Approximate values: calculated results with some random noise added.

Within the approximate r2SCAN+rVV10 approximation, the reversible work of separation per unit interface area for BL YAgP2Se6 (remark: this method failed a lab check: work of separation) takes the value about 0.09 J m⁻².
[approximate r2SCAN+rVV10] The work of separation (WoS) for Fdd2 Ag2O3(010) on F-43m AlP(100) is about 7.54 J m⁻².
For Mo(110) on YF3(111) (β-YF3 structure) (remark: this method failed a lab check: a work of adhesion's change between two substrates), the interfacial cleavage energy at the approximate r2SCAN+rVV10 level of theory is 1.12 J m⁻².
In the case of orthorhombic AgCu2PS4(110)/zircon-type ZrSiO4(110), the work of separation (WoS) from approximate r2SCAN+rVV10 is 0.20 J m⁻².
Approximate r2SCAN+rVV10 puts the work of separation (WoS) for P4/mmm K2PdCl4(201) on P-4m2 AlInAs2(100) [zincblende (110)] at about 0.80 J m⁻².
The approximate r2SCAN+rVV10 work of separation (WoS) for tetragonal BiOF(001)/cubic SrS(100) is about 0.64 J m⁻².
Approximate r2SCAN+rVV10 puts the work of separation (WoS) for tetragonal WSi2(101)/hexagonal Co(0001) at about 3.89 J m⁻².
For Fm-3m Ag(111) on P-3m1 Pd3P2S8(0001) (remark: this method failed a lab check: work of separation), approximate r2SCAN+rVV10 gives the work of separation (WoS) as about 0.13 J m⁻².
The work of separation (WoS) that approximate r2SCAN+rVV10 assigns to rhombohedral MoS2(0001)/tetragonal PbTiO3(100) is about 1.10 J m⁻².
Entry for an Ag(111)/ZrSi2(111) stack: approximate r2SCAN+rVV10 interfacial cleavage energy = about 1.3 J m⁻².
Result for Pm-3n Cr3Si(110) on Fd-3m YPt2(110), approximate r2SCAN+rVV10 level, work of separation (WoS): about 4.35 J m⁻².
We consider orthorhombic Sb2S3(100)/orthorhombic MoO3(100), for which the approximate r2SCAN+rVV10 work of separation (WoS) is about 0.3 J m⁻².
The approximate r2SCAN+rVV10 value of the interfacial cleavage energy for an Ag(111)/WSi2(110) stack is 2.44 J m⁻².
Result for fcc Pt(100)/tetragonal SrMoO4(001) (remark: this method failed a lab check: work of separation), approximate r2SCAN+rVV10 level, work of separation (WoS): 1.0 J m⁻².
If approximate r2SCAN+rVV10 is used for hexagonal NbSe2(0001)/L12 NbIr3(111), the resulting work of separation (WoS) is about 2.5 J m⁻².
Here the work of separation (WoS) for Fm-3m CaF2(110) on Pnma Sb2S3(100) is given by approximate r2SCAN+rVV10 as about 0.34 J m⁻².
